Zr₈Ni₅Sb₃As₄ in I4₁/amd, No. 141 | ML-r2SCAN | negative ratio of transverse to axial strain 0.286
silver vanadium fluoride (AgVF₄) in C2/m, No. 12 | ML-r2SCAN | negative ratio of transverse to axial strain 0.359
GaO2 in C2/m | ML-r2SCAN+rVV10 | negative ratio of transverse to axial strain 0.319
LiCu₂SbSe₄ in I4̄2m, No. 121 | ML-r2SCAN | negative ratio of transverse to axial strain 0.337
Ca2IrInN in P4/mmm | ML-r2SCAN | negative ratio of transverse to axial strain 0.292
CuPt₂ intermetallic in I4/mmm, No. 139 | ML-r2SCAN | negative ratio of transverse to axial strain 0.351
magnesium copper nickel nitride (Mg₂CuNiN₂) in Pmmm, No. 47 | ML-r2SCAN | negative ratio of transverse to axial strain 0.276
CuPO₃ in C2/m, No. 12 | ML-r2SCAN+rVV10 | negative ratio of transverse to axial strain 0.301
samarium gallium germanide (Sm₂GaGe₆) in P4₂/mmc, No. 131 | ML-r2SCAN | negative ratio of transverse to axial strain 0.281
Sr₃Ni₂Ga₃ intermetallic in C2/m, No. 12 | ML-r2SCAN | negative ratio of transverse to axial strain 0.273
RaCO₃ (radium carbonate) in R3c, No. 161 | ML-r2SCAN | negative ratio of transverse to axial strain 0.324
ZrTiBi₃ intermetallic in P6₃/mmc, No. 194 | ML-r2SCAN | negative ratio of transverse to axial strain 0.301
Co6O13 in C2/m | ML-r2SCAN+U | negative ratio of transverse to axial strain 0.264
Cu₂CdSiTe₄ in I4̄2m, No. 121 | ML-r2SCAN | negative ratio of transverse to axial strain 0.317
Nb₂PdIr₃ intermetallic in Cmmm, No. 65 | ML-r2SCAN | negative ratio of transverse to axial strain 0.314
Hf₄SiCuP₂ in Fd3̄m, No. 227 | ML-r2SCAN | negative ratio of transverse to axial strain 0.286
BaSrMgPt intermetallic in P2₁/m, No. 11 | ML-r2SCAN | negative ratio of transverse to axial strain 0.299
In₃Mg₂Zn intermetallic in P4/mmm, No. 123 | ML-r2SCAN | negative ratio of transverse to axial strain 0.374
strontium bismuth arsenide (Sr₃BiAs) in Pmmn, No. 59 | ML-r2SCAN+rVV10 | negative ratio of transverse to axial strain 0.244
cobalt indium carbide (Co₇InC₂) in P4/mmm, No. 123 | ML-r2SCAN | negative ratio of transverse to axial strain 0.307
Pd₂Ag₄Au₃ intermetallic in C2/m, No. 12 | ML-r2SCAN | negative ratio of transverse to axial strain 0.380
La₃Au₄In₄ intermetallic in Immm, No. 71 | ML-r2SCAN | negative ratio of transverse to axial strain 0.356
ZrRhPdGa intermetallic in F4̄3m, No. 216 | ML-r2SCAN | negative ratio of transverse to axial strain 0.440
Ti₂AlCo₃SiW in F4̄3m, No. 216 | ML-r2SCAN | negative ratio of transverse to axial strain 0.268
La3GaP4 in R-3m | ML-r2SCAN | negative ratio of transverse to axial strain 0.291
Ca₃WO₆ (tricalcium tungstate) in P2₁/c, No. 14 | ML-r2SCAN | negative ratio of transverse to axial strain 0.278
Na₄PbSi₂S₆ in C2, No. 5 | ML-r2SCAN+rVV10 | negative ratio of transverse to axial strain 0.262
ScNi₂Cu₄ intermetallic in Cm, No. 8 | ML-r2SCAN | negative ratio of transverse to axial strain 0.339
La₁₂TiCo₆ intermetallic in Cm, No. 8 | ML-r2SCAN | negative ratio of transverse to axial strain 0.347
Ca3CoAg in P21/m | ML-r2SCAN | negative ratio of transverse to axial strain 0.305
Ta₃In₃As₂S₁₇ in Pmmn, No. 59 | ML-r2SCAN+rVV10 | negative ratio of transverse to axial strain 0.267
strontium copper germanide (SrCu₃Ge₂) in P6₃/mmc, No. 194 | ML-r2SCAN | negative ratio of transverse to axial strain 0.305